Output of a DFT surrogate for materials that may not exist (not simulated directly).

We ran ML-HSE06 hybrid DFT on a (0001)-oriented NiZrO3 surface [R-3, rhombohedral] (from the bulk band edges) and found that its ionization energy is 6.49 eV. When the (0001) surface of Y3Mg2TiS8 [R-3m] (from the bulk band edges) is calculated with ML-r2SCAN meta-GGA, the ionization energy is 4.45 eV. When the (010) surface of MgIn11W12O48 [Amm2] (from the bulk band edges) is calculated with ML-HSE06 hybrid DFT, the ionization energy is 5.73 eV. When the (010) surface of CsFeS2 [Immm] (from the bulk band edges) is calculated with ML-HSE06 hybrid DFT, the ionization energy is 5.34 eV. We ran ML-HSE06 hybrid DFT on a (-122)-oriented CaGe2O5 surface [P-1, triclinic] (from the bulk band edges) and found that its ionization energy is 8.08 eV. We ran ML-r2SCAN meta-GGA on the (010) surface of SrCN2 [Pnma] (from the bulk band edges) and found that its ionization energy is 4.53 eV. We ran ML-HSE06 hybrid DFT on the (130) face of Ca2TlO2(AsO4) [Cmc21, orthorhombic] (from the bulk band edges) and found that its ionization energy is 6.78 eV. When the (111) surface of RaF2 [Fm-3m] (from the bulk band edges) is calculated with ML-HSE06 hybrid DFT, the ionization energy is 8.59 eV.